Estimated by a model fitted to DFT

* orthorhombic TaB (001)/trigonal PtSe2 (0001) junction: estimated r²SCAN+rVV10 work of separation 1.63 J/m²
* hexagonal Ho (10-11)/cubic Pt (111) junction: estimated r²SCAN+rVV10 work of separation 5 J/m²
* cubic ZrN (100)/hexagonal Ta2GaC (0001) junction: estimated r²SCAN+rVV10 work of separation 2.84 J/m²
* Pm-3n Nb3Au(110) on Pm-3m ErMg(100): estimated r²SCAN+rVV10 work of separation 3.32 J/m²
* cubic Cu (100)/monoclinic SrAl4O7 (110) junction: estimated r²SCAN+rVV10 (remark: this method failed a lab check: work of separation) work of separation 1.32 J/m²
* tetragonal Ba2ZrS4 (001)/trigonal Pd3P2S8 (0001) junction: estimated r²SCAN+rVV10 work of separation 0.17 J/m²
* cubic Na2Se (110)/tetragonal Cu2HgSiTe4 (110) junction: estimated r²SCAN+rVV10 work of separation 0.67 J/m²
* orthorhombic Sr3SiO (100)/rhombohedral BaTiO3 (11-20) junction: estimated r²SCAN+rVV10 work of separation 0.96 J/m²
* cubic Pb (100)/tetragonal Ir3Si (001) junction: estimated r²SCAN+rVV10 work of separation 2.79 J/m²
* cubic Sc3InN (111)/cubic Nb (100) junction: estimated r²SCAN+rVV10 work of separation 2.95 J/m²
* tetragonal Y2BiO2 (001)/cubic TbMg (110) junction: estimated r²SCAN+rVV10 work of separation 1.99 J/m²
* cubic TiIr3 (100)/hexagonal YB2 (11-20) junction: estimated r²SCAN+rVV10 work of separation 4.77 J/m²